## orthorhombic intermetallic Ti5NbRu6 (Immm)
ML-DFT-r2SCAN results
mean sound speed: 3.99 km/s